Formula  Space group  System  Theory  Remark  Result
CsRb3HgBiF12  P-31c  -  ML-r2SCANh  -  high-frequency relative permittivity 2.2
Ba₃MgNb₂O₉  P3̄m1, No. 164  substitutional vanadium on the niobium site  ML-hybrid DFT (HSE06)  further charges may be stable  transition level ε(0/1−) measured from the VBM 2.7 eV
F₉In₄Ta  P4̄3m, No. 215  substitutional titanium on the tantalum site, at the chemical potential limit most favorable to the defect  ML-r2SCAN with HSE06 band edges  further charges may be stable  defect formation energy E^f for a mid-gap Fermi level 0.0 eV
AlCa₁₆In₇Sc₈Se₄₀  C2/m, No. 12  -  ML-hybrid DFT (HSE06)  -  estimated bandgap energy 1.8 eV
AlNOZn  Pmm2, No. 25  neutral oxygen vacancy, oxygen-rich environment  ML-DFT (r2SCAN)  -  formation energy E_f 5.6 eV
AlAs(110)/PbSe(100) stack, lattice match 2  -  -  ML-r2SCAN+rVV10  this method failed a lab check  work per unit area to separate the interface into two free surfaces 0.5 J/m^2
monolayer Bi2Se3 on Au(110)  -  -  ML-r2SCAN+rVV10 with HSE06 band edges  this method failed a lab check  ΦBn -0.8 eV
Mg₃PdS₆Te₆Ti₃  C2/m, No. 12  -  ML-DFT (r2SCAN)  -  ΔEf -1.1 eV atom⁻¹
Ca8In  I4/mmm  -  ML-DFT (r2SCAN)  -  ΔEf -0.1 eV atom⁻¹
InSb₂Se₄Te₂Tl₃  P3m1, No. 156  -  ML-r2SCAN+rVV10  -  shear modulus of elasticity 19 GPa
Sn(100) bonded to Ti₂N(110)  -  -  ML-r2SCAN+rVV10  this method failed a lab check  reversible work per unit area to separate the interface into two free surfaces 2.7 J/m^2
Cs₂O₄W  Pnma, No. 62  -  ML-DD-r2SCANH with spin-orbit coupling  -  estimated bandgap energy 8.6 eV
CdN₂Ti  R3̄m, No. 166  -  ML-evGW0  -  estimated bandgap energy 1.4 eV
Fd-3m TiW(110) [bcc (110)] on Pnma YF3(010)  -  -  ML-r2SCAN+rVV10  this method failed a lab check  work per unit area to separate the interface into two free surfaces 0.9 J/m^2
amorphous Ge–Y–Sc–O–N (19.2 at.% Ge, 15.8 at.% Y, 3.5 at.% Sc, 49.8 at.% O and 11.7 at.% N)  -  -  ML-DFT (r2SCAN)  a learned potential made the glass  formation energy -2.6 eV atom⁻¹
Ag(111) bonded to Li₂CO₃(001)  -  -  ML-r2SCAN+rVV10  this method failed a lab check  reversible work per unit area to separate the interface into two free surfaces 0.4 J/m^2